compound, symmetry, functional, predicted bandgap energy [eV]
MoAu5P4, P4/mmm, ML-r2SCAN+rVV10, 0.00
WNi5Zn4, P4/mmm, ML-DFT (r2SCAN), 0.00
Ir3Li7O8Ru2S7, "P-1, no. 2", ML-DFT (r2SCAN), 0.06
In6LaMn4, "I-42m, no. 121", ML-DFT (r2SCAN), 0.00
CaMn6Ni3O16, "P6_3/m, no. 176", ML-r2SCAN+U, 1.69
Bi2LiO6V, "Cc, no. 9", ML-r2SCAN+U, 3.05
Ru6SbTi5, "Immm, no. 71", ML-r2SCAN+rVV10, 0.00
Al5Mg6Si, "Cmmm, no. 65", ML-DFT (r2SCAN), 0.00
BaMgO5W, "Pnma, no. 62", ML-DFT (r2SCAN), 3.29
As3InO12TlV3, "C2/m, no. 12", ML-DFT (r2SCAN), 0.73
CaCoNi2, "R-3m, no. 166", ML-DFT (r2SCAN), 0.00
O3PuTl, "Pm-3m, no. 221", ML-DFT (r2SCAN), 0.75